Values estimated by a neural network for possibly hypothetical materials (not first-principles results):

Q: What does ML-DFT (r2SCAN) give for Cu6IrRh in I4/mmm, no. 139?
A: The plasma frequency is 4.7 eV.

Task: estimate the ML-r2SCAN+U+rVV10 result for Mn5CoCuO14 in Pmma.
Answer: bulk modulus 170 GPa

Q: What does ML-DFT (PBEsol) give for barium metaphosphate in C2/m, no. 12?
A: The estimated band gap is 5.2 eV.

Task: estimate the ML-DFT (r2SCAN) result for Hg3Tl2S4 in C2/c, no. 15.
Answer: mean electron effective mass 0.4 electron masses